Machine-learning estimates, not calculations

Crystal  Symmetry  Case  Theory  Remark  Result
4H-SiC  -  vanadium on the C site paired with F at an interstitial site  ML-HSE06  shallow levels aren't counted  (+2/+1) defect level below the bottom of the conduction band 2.39 eV
ferroelectric orthorhombic HfO2  -  As_O–Mo_Hf pair  estimated HSE06  -  complex binding energy (Fermi level in the middle of the gap, positive if bound) 1.46 eV
α-quartz SiO2  P3221  Hf_Si–Na_Si pair  estimated HSE06  shallow levels aren't counted  (0/-1) defect level below the bottom of the conduction band 5.99 eV
β-Ga2O3  C2/m  Mo on Ga's site next to interstitial Mn  ML-HSE06  -  complex binding energy (Fermi level in the middle of the gap, positive if bound) -0.66 eV